Rough figures, taken from calculations and perturbed at random

crystal  symmetry  case  theory  remark  result
sapphire (Al2O3)  -  hafnium replacing an aluminum atom paired with nitrogen on the oxygen site  approximate HSE06  -  binding energy (positive if they attract) (Hf_Al(+1) + N_O(-1) → Hf_Al–N_O(0)) 0.63 eV
monoclinic HfO2  -  nearest-neighbor pair of an Y atom occupying a Hf site and Ca at a Hf site  approximate HSE06  -  association energy for Ca_Hf(-2) + Y_Hf(-1) → Ca_Hf–Y_Hf(-3) -0.09 eV
zinc-blende CdTe  -  missing tellurium atom beside gallium replacing a cadmium atom  approximate HSE06  -  binding energy (positive if they attract) (Ga_Cd(+1) + v_Te(0) + 2 e⁻ → Ga_Cd–v_Te(-1)) 1.03 eV
HfSiO4  I41/amd  S migration by the interstitial mechanism, zircon-type, charge -2  approximate r2SCAN  In r2SCAN a form with the displaced host atom further from the guest, or the host further rearranged, lies up to 0.7 eV below the lowest compact form  long-range migration barrier (along [0 0 1]) 0.63 eV
wurtzite AlN  P63mc  Hf on the Al sublattice in the first coordination shell of Zr occupying one Al site  approximate HSE06  -  energy of the 0/-1 transition above the valence band top 4.88 eV
monoclinic ZrO2  -  Nb(Zr) diffusing via V(Zr), q = -3  approximate HSE06  -  migration barrier (along [0 0 1]) 2.88 eV
quartz-type GeO2  -  complex of an empty O lattice site and a vacancy left by a missing O atom at nearest-neighbour separation  approximate HSE06  -  binding energy (positive if they attract) (v_O(0) + v_O(0) → v_O–v_O(0)) 0.11 eV
HfZrO4  Pc  W_Hf substitutional defect and the Si_Hf substitutional defect side by side, an ordered alloy  approximate HSE06  some electrons of Si_Hf–W_Hf(-3) may be the host's own; some electrons of Si_Hf(-2) may be the host's own  pair binding energy at total charge -3 0.06 eV
diamond cubic Si  -  F_i interstitial beside a selenium atom occupying a silicon site  approximate HSE06  -  ε(+1/0) above the valence band maximum 0.76 eV
wurtzite ZnO  -  Ga_Zn-V_Zn pair  approximate HSE06  -  binding energy with the Fermi level at the conduction band's bottom 1.14 eV
α-quartz SiO2  P3221  nearest-neighbor pair of zirconium on the silicon site and a carbon atom occupying an oxygen site  approximate HSE06  C_O–Zr_Si(+4) has rearranged away from the named sites; C_O–Zr_Si(+4) may not be converged; C_O–Zr_Si(+3) has rearranged away from the named sites; C_O–Zr_Si(+3) may not be converged; the host may rearrange around C_O–Zr_Si(+4); a lower state of C_O–Zr_Si(+4) may be missing  +4/+3 ionization level above the VBM 0.46 eV
4H-SiC  -  vacancy on the carbon site next to a V_C vacancy  approximate HSE06  -  ε(+3/+2) referenced to the valence band edge 1.19 eV
MgO  Fm-3m  F_O-V_Mg complex  approximate HSE06  -  charge-neutral pair binding energy 6.77 eV
A-La2O3  -  vacancy on the O sublattice next to Zr at a site normally held by La  approximate HSE06  -  binding energy (attraction positive) for Zr_La(+1) + v_O(0) → Zr_La–v_O(+1) 0.16 eV
bulk hexagonal BN  -  first-neighbour pair formed by one Al atom in place of a host B atom and the C-on-B substitution  approximate HSE06  some electrons of Al_B–C_B(-2) may be the host's own; the host may rearrange around Al_B–C_B(-2); some electrons of Al_B(-2) may be the host's own  fixed-charge binding energy for Al_B(-2) + C_B(0) → Al_B–C_B(-2) 0.48 eV
rhombohedral perovskite LaAlO3  -  Hf on Al's site next to a vacancy of O  approximate HSE06  -  binding energy (positive if they attract) (Hf_Al(+1) + v_O(0) → Hf_Al–v_O(+1)) -0.14 eV
wurtzite GaN  -  interstitial Be atom as a nearest neighbour of substitutional Sc on the Ga site  approximate HSE06  -  energy lowering upon pairing, Sc_Ga(0) + Be_i(+2) → Sc_Ga–Be_i(+2) 0.91 eV
zinc-blende BAs  -  nearest-neighbor pair of beryllium on the boron site and an As_B substitution  approximate HSE06  -  complex binding energy for total charge 0 0.87 eV
2H-MoS2  -  complex of a C atom occupying a S site and P on the S site  approximate HSE06  -  binding energy with the Fermi level at mid-gap 0.64 eV
zinc-blende GaAs  -  one Cu atom in place of a host Ga atom adjacent to O at a site normally held by As  approximate HSE06  -  ε(0/-1) measured down from the conduction band edge 0.91 eV
InGaZnO4  P2/m  interstitial F next to the F interstitial, an ordered alloy  approximate HSE06  F_i can rearrange into a lower defect  defect-pair binding energy for F_i(0) + F_i(0) → F_i–F_i(0) 2.79 eV
zinc-blende ZnSe  -  In(i), q = +1  approximate r2SCAN  -  migration energy (in all three dimensions) 0.09 eV
cubic diamond (C)  -  Al at a C site paired with As at a C site  approximate HSE06  -  +1/0 level relative to the VBM 0.74 eV
Au  Fm-3m  interstitial F atoms, fcc  approximate r2SCAN  -  energy barrier for diffusion (excluding formation) (in all three dimensions) 0.39 eV